Machine-learning estimates, not calculations

Crystal; Space group; Case; Theory; Remark; Result
zinc-blende InP; -; Ga–K defect pair (GaP–KIn); ML-predicted HSE06; -; binding energy (positive = bound) for Ga_{P}^{+} + K_{In}^{2-} ⇌ (Ga_{P}–K_{In})^{-} 1.18 eV
diamond cubic Si; Fd-3m, #227; K–N defect pair (K_{i}–N_{i}); ML-HSE06; -; binding energy (positive = bound) for EF = Ev + Eg/2 0.91 eV
w-AlN; -; B–Ga defect pair (BAl–GaN); ML-HSE06; -; binding energy (positive = bound) for p-type limit, EF = Ev 2.05 eV
hexagonal GaN; -; Ag–Si defect pair (AgGa–SiGa); ML-estimated HSE06; shallow levels aren't counted; acceptor level (-/0) above Ev 1.25 eV
GaInO4Zn; P2/m, #10; La–Nb defect pair (LaGa–NbZn), ordered alloy phase; surrogate HSE06; -; binding energy (positive = bound) for La_{Ga}^{0} + Nb_{Zn}^{2+} ⇌ (La_{Ga}–Nb_{Zn})^{2+} 0.18 eV
alpha-quartz O2Si; P3221, #154; F–Li defect pair (F_{O}–Li_{i}); estimated HSE06; -; binding energy (positive = bound) for F_{O}^{-} + Li_{i}^{+} ⇌ (F_{O}–Li_{i})^{0} 1.76 eV
3C-SiC; F-43m; As on Si's site next to P on C's site; surrogate HSE06; -; binding energy (positive = bound) for neutral pair from neutral constituents 0 eV
C; Fd-3m; Fe migration by the interstitial mechanism, diamond-cubic, charge +2; estimated HSE06; -; migration barrier 1.99 eV
β-Si3N4; P63/m; C on N's site next to S on N's site; ML-HSE06; shallow levels aren't counted; double donor level (+/2+) above Ev 0.73 eV
ceria (CeO2); Fm-3m, #225; Al–Nb defect pair (AlCe–NbCe); ML-HSE06; -; binding energy (positive = bound) for Al_{Ce}^{-} + Nb_{Ce}^{0} ⇌ (Al_{Ce}–Nb_{Ce})^{-} 0.31 eV
monoclinic HfO2; -; As–Sn defect pair (AsHf–SnHf); estimated HSE06; -; binding energy (positive = bound) for As_{Hf}^{-} + Sn_{Hf}^{0} ⇌ (As_{Hf}–Sn_{Hf})^{-} 0.15 eV
ZrSiO4; I41/amd; Ta migration by the interstitial mechanism, zircon-type, charge +5; ML-estimated r²SCAN; -; migration barrier 1.1 eV
fluorite-type CaF2; Fm-3m, #225; Sb_{i} diffusion, 5+ charge state; ML-HSE06; -; migration barrier 2.98 eV
Cu2O; Pn-3m; F on O's site next to F on O's site; ML-predicted HSE06; shallow levels aren't counted; transition level (0/2+) above Ev 0.49 eV
corundum (Al2O3); -; Hf–Sr defect pair (HfAl–SrAl); ML-predicted HSE06; -; binding energy (positive = bound) for Hf_{Al}^{0} + Sr_{Al}^{-} ⇌ (Hf_{Al}–Sr_{Al})^{-} 0.35 eV
α-quartz GeO2; P3121, #152; Mo_{i} diffusion, 2+ charge state; surrogate r²SCAN; -; migration barrier 1 eV
HfSiO4; I41/amd; C on Si's site next to Y on Hf's site; estimated HSE06; shallow levels aren't counted; acceptor level (-/0) above Ev 1.39 eV
sphalerite (SZn); -; Al–O defect pair (AlZn–OS); ML-predicted HSE06; -; binding energy (positive = bound) for n-type limit, EF = Ec 0.2 eV
cubic AsB; -; Cl–Co defect pair (Cl_{i}–Co_{i}); surrogate HSE06; -; binding energy (positive = bound) for Cl_{i}^{-} + Co_{i}^{+} ⇌ (Cl_{i}–Co_{i})^{0} 1.06 eV
ordered Hf0.5Zr0.5O2; Pc, #7; In–La defect pair (InZr–LaZr), ordered alloy phase; ML-estimated HSE06; -; binding energy (positive = bound) for n-type limit, EF = Ec -0.1 eV
TiSi2; Fddd; P migration by the vacancy mechanism, C54, on Ti's site, paired with a vacancy of Ti; estimated r²SCAN; -; migration barrier 3.88 eV
monoclinic O2Zr; P21/c, #14; Ta_{i} diffusion, 1+ charge state; ML-estimated r²SCAN; -; migration barrier 2.74 eV
zinc-blende AlAs; F-43m; interstitial C next to interstitial N; ML-estimated HSE06; -; binding energy (positive = bound) for neutral pair from neutral constituents 1.92 eV
beta-Ga2O3; C2/m; Sb on Ga's site next to a vacancy of O; surrogate HSE06; -; binding energy (positive = bound) for Sb_{Ga}^{2+} + V_{O}^{2+} ⇌ (Sb_{Ga}–V_{O})^{4+} -1.5 eV
2H-Se2W; -; C–Hf defect pair (CSe–HfW); ML-HSE06; shallow levels aren't counted; double acceptor level (2-/-) above Ev 0.76 eV
N2OSi2; Cmc21, #36; P–Cu defect pair (P_{Si}–Cu_{i}); ML-estimated HSE06; -; binding energy (positive = bound) for P_{Si}^{+} + Cu_{i}^{+} ⇌ (P_{Si}–Cu_{i})^{2+} -0.76 eV
wurtzite OZn; -; In–K defect pair (In_{Zn}–K_{i}); estimated HSE06; -; binding energy (positive = bound) for In_{Zn}^{+} + K_{i}^{+} ⇌ (In_{Zn}–K_{i})^{2+} -0.48 eV
2H-MoS2; P63/mmc, #194; Re–Ta defect pair (ReMo–TaMo); estimated HSE06; -; binding energy (positive = bound) for Re_{Mo}^{+} + Ta_{Mo}^{-} ⇌ (Re_{Mo}–Ta_{Mo})^{0} 0.36 eV
h-BN; -; C–Sr defect pair (CN–SrB); surrogate HSE06; shallow levels aren't counted; acceptor level (-/0) above Ev 3.12 eV